# Approximate values from a learned model

[ML-DFT-r2SCAN] non-crystalline SiCOH (atomic ratio Si:C:O:H = 51:21:7:21, density 2.292 g/cm³) (remark: a learned potential made the glass): static relative permittivity = 11
[ML-DFT-HSE06] orthorhombic YCrO3 (001), from the bulk band edges: valence band maximum below the vacuum level = 5.9 eV
[ML-DFT-r2SCAN] Pr9ErMo3Rh6 (P-1, #2): electrical resistivity at 300 K = 147 μΩ-cm
[ML-DFT-HSE06] AuAs3Te4 (I4/mmm): predicted energy gap = 0.0 eV
[ML-DFT-HSE06] Li2AsNbO6 (R3, #146), Se_As center (remark: further charges may be stable): transition level ε(+/0) measured from the VBM = 3.6 eV
[ML-DFT-r2SCAN] VMo9 (P4/mmm, #123): Drude plasma frequency = 7.3 eV
[ML-DFT-r2SCAN] amorphous SiO2/HfO2 with an oxide layer of 75% Ho and 25% Ge (remark: a learned potential made the glass; this method failed a lab check; the HfO2 is largely crystalline): ΔVth = -0.29 V
[ML-DFT-HSE06] Sc2BiN3 (Cmc21, #36), N_Sc center (remark: further charges may be stable): transition level ε(+/0) measured from the VBM = 0.9 eV
[ML-DFT-r2SCAN] YO_x-inserted amorphous SiO2/HfO2 at a cation dose of 3.6×10¹⁴ cm⁻² (remark: a learned potential made the glass; this method failed a lab check; the HfO2 is largely crystalline): ΔVth = -0.39 V
[ML-DFT-r2SCAN] amorphous Al2O3–crystalline W3Al interface (remark: a learned potential made the glass): work of separation with slabs frozen at the interface geometry = 2.4 J/m²
[ML-DFT-r2SCAN] Ca2Mg2Al13CuPt6 (P3, #143): formation energy from the elements = -0.8 eV/atom
[ML-r2SCAN+rVV10] amorphous P82B18 oxynitride with 5% N (remark: a learned potential made the glass): volumetric mass density = 2.5 g/cc
[ML-DFT-r2SCAN] Be15RuO16 (Cm, #8) (remark: without LO-TO splitting): highest-frequency Γ mode without LO–TO splitting = 965 1/cm
[ML-r2SCAN+rVV10 with HSE06 band edges] P6/mmm YSi2(10-10) on Fm-3m LiI(100) (remark: this method failed a lab check): Schottky barrier height for electrons = 3.0 eV
[ML-r2SCAN+rVV10 with HSE06 band edges] Cu (111) on a CaF2 (111) (fluorite type) substrate: Schottky barrier height for electrons = 4.0 eV
[ML-r2SCAN+rVV10 with HSE06 band edges] Hf (0001) on an YOF (0001) (rhombohedral oxyfluoride type) substrate: Schottky barrier height for electrons = 2.0 eV